Surrogate-model predictions

Crystal; Functional; Remark; Ideal work of separation (W_sep) [J m⁻²]
Pm-3m TaIr3(111) on R-3m KPrTe2(0001); ML-predicted r²SCAN+rVV10; this method failed a lab check: work of separation; 0.6